Surrogate-model predictions

- NbRh3 (100) with a Fe3Al (100) overlayer: ML-predicted r²SCAN+rVV10 interface separation energy 4.28 J/m2
- SrCaSi (001) with a KBrO3 (11-20) overlayer: ML-predicted r²SCAN+rVV10 interface separation energy 1.28 J/m2
- SrBi2O4 (100) with a La2BiO2 (101) overlayer: ML-predicted r²SCAN+rVV10 (remark: this method failed a lab check: work of separation) interface separation energy 0.5 J/m2
- P42/mnm MnF2(101) on P-31m BaSb2O6(11-20): ML-predicted r²SCAN+rVV10 interface separation energy 0.99 J/m2
- Pb (111)/CeO2 (111) (fluorite structure): ML-predicted r²SCAN+rVV10 (remark: this method failed a lab check: a work of adhesion's change between two substrates) work of interfacial separation per unit area 0.69 J/m2
- Pnma K2SO4(001) on C2/m AlNbO4(20-1): ML-predicted r²SCAN+rVV10 interface separation energy 0.62 J/m2
- Cs2PtCl6 (110) with a GaAs (110) overlayer: ML-predicted r²SCAN+rVV10 interface separation energy 0.26 J/m2
- P63/mmc Nb2AlC(0001) on Immm Nb3B4(001): ML-predicted r²SCAN+rVV10 interface separation energy 4.55 J/m2
- P63mc MoN(11-20) on Pnnm PtGe2(010): ML-predicted r²SCAN+rVV10 interface separation energy 2.42 J/m2
- Pnnm PtGe2(110) on F-43m ZnTe(100): ML-predicted r²SCAN+rVV10 (remark: this method failed a lab check: work of separation) interface separation energy 0.66 J/m2
- Cr(110) on V-ended V3Si(001) (A15 structure): ML-predicted r²SCAN+rVV10 (remark: this method has passed no lab check, and failed one on pairs that react) work of interfacial separation per unit area 4.15 J/m2
- Pm-3m KMgF3(100) on Fd-3m Si(111): ML-predicted r²SCAN+rVV10 interface separation energy 0.58 J/m2